Surrogate-model predictions.

Compound & Symmetry & System & Method & Remark & Result \\
\hline
amorphous Ge13Si13Te67S7 & - & - & ML-r²SCAN+rVV10 & a learned potential made the glass & formation energy per atom (E$_{form}$) -0.01 eV atom⁻¹ \\
RbLa2Ti4CrO15 & P1 & - & ML-r²SCAN & - & valence-band hole effective mass 5.0 m_0 \\
As(0001)/single-layer BiOBr contact & - & - & ML-r²SCAN+rVV10 & - & unrelaxed work of adhesion 0.24 J m-2 \\
La$_{3}$Pd$_{4}$In$_{7}$ & C2/m & - & ML-r²SCAN & - & estimated energy band gap 0.00 eV \\
orthorhombic MoO$_{3}$(100) covered by cubic Nb$_{3}$Pt(100) & - & - & ML-r²SCAN+rVV10 with HSE06 band edges & this method failed a lab check & Schottky barrier height for electrons 0.15 eV \\
PdSbSe & P213 & (100) surface & ML-r²SCAN & - & hydrogen adsorption energy calculated with the r²SCAN functional 0.12 eV \\
HgReCl$_{6}$(10$\bar{1}$2) & P$\bar{3}$1c & - & ML-r²SCAN+rVV10 & - & E$_{vac}$ − E$_{VBM}$ 6.75 eV \\
LaAgSb$_{2}$O$_{5}$ & P4/m & - & ML-r²SCAN+rVV10, averaged at 300 K & - & average effective mass of holes 1.71 m_0 \\